Surrogate-model predictions for materials that may not exist:

Formula & Symmetry & Theory & Isotopically pure average lattice thermal conductivity at room temperature (r2SCAN, BTE) [W m-1 K-1] \\
\hline
orthorhombic In3AsTe3 & #25 & ML-r²SCAN+rVV10 & 2.37 \\